# Predictions of a model fitted to DFT

ZrRu2/Si(100) | ML-r2SCAN with HSE06 band edges (remark: this method failed a lab check) | hole barrier: 0.71 eV